Surrogate-model predictions

* monoclinic hafnium(IV) oxide [P21/c], nearest-neighbor La_Hf–F_O pair: surrogate HSE06 E_b (energy released on pairing) for F_O^+ + La_Hf^0 → (F_O-La_Hf)^+ 0.33 eV
* 4H-carborundum [P63mc], nearest-neighbor Cu_i–Cu_Si pair: ML-HSE06 (remark: shallow levels aren't counted) (+/0) CTL above the VBM 0.04 eV